Rough figures, taken from calculations and perturbed at random.

According to approximate PBE0, the (+/0) charge transition level above the VBM for the (C$_\text{Si}$–Zr$_\text{Si}$) defect complex in α-quartz silica equals 1.84 eV.
According to approximate r²SCAN, the acceptor ionization energy (0/-) for the (B$_\text{Si}$–F$_\text{i}$) defect complex in α-quartz silica (remark: B_Si–F_i(0) can rearrange into a lower defect; B_Si–F_i can rearrange into a lower defect) equals about 3.10 eV.
For reference, the approximate r²SCAN (+/0) charge transition level above the VBM for the (Ti$_\text{Hf}$–O$_\text{i}$) defect complex in m-hafnium oxide is 1.56 eV.
Here the (+/0) charge transition level above the VBM for the (Sr$_\text{Hf}$–Sr$_\text{Hf}$) defect complex in monoclinic hafnium oxide (P2$_{1}$/c) (remark: the host may rearrange around Sr_Hf–Sr_Hf(+1); a lower state of Sr_Hf–Sr_Hf(+1) may be missing; the host may rearrange around Sr_Hf–Sr_Hf(0)) is given by approximate r²SCAN as about -0.24 eV.
For the (-/2-) charge transition level above the VBM for the (V$_\text{O}$–V$_\text{O}$) defect complex in disilicon dinitride oxide (Si$_{2}$N$_{2}$O) (Cmc2$_{1}$), the approximate HSE06 value is about 5.72 eV.
We consider the (Mg$_\text{Si}$–Mg$_\text{Si}$) defect complex in 4H-silicon carbide (remark: Mg_Si–Mg_Si can rearrange into a lower defect), for which the approximate HSE06 (2-/3-) charge transition level above the VBM is 1.65 eV.
Note on the (B$_\text{Si}$–B$_\text{Si}$) defect complex in hafnium silicate (HfSiO$_{4}$) (I4$_{1}$/amd) (remark: the host may rearrange around B_Si–B_Si(+1); a lower state of B_Si–B_Si(+1) may be missing): (+/2-) charge transition level above the VBM with approximate r²SCAN is about 0.8 eV.
Question: For the (Cl$_\text{O}$–N$_\text{O}$) defect complex in beta-gallium oxide (remark: Cl_O–N_O(+4) may not be converged), what is the (4+/2+) charge transition level above the VBM in approximate PBE0? Answer: about 0.7 eV.
The approximate r²SCAN prediction for the (+/0) charge transition level above the VBM of the (Bi$_\text{Si}$–Sb$_\text{Si}$) defect complex in silicon-I is about 0.36 eV.
The value we adopt for the approximate r²SCAN (+/-) charge transition level above the VBM of the H$_\text{i}$ defect in 4H-silicon carbide is 1.4 eV.
The approximate HSE06 functional places the (+/0) charge transition level above the VBM for a pair made of vanadium incorporated on the Si sublattice and a native C interstitial in 4H-silicon carbide at 1.28 eV.
With approximate r²SCAN, the (+/0) charge transition level above the VBM for the Se$_\text{Si}$ defect in silicon-I is about 0.68 eV.
